# Neural-network predictions for possibly hypothetical materials (not first-principles results)

When Al on Sn's site in TiSn3O8 (Immm) (in the growth that favours it most) is calculated with ML-r²SCAN with HSE06 band edges (remark: further charges may be stable), the midgap formation energy is 0.68 eV.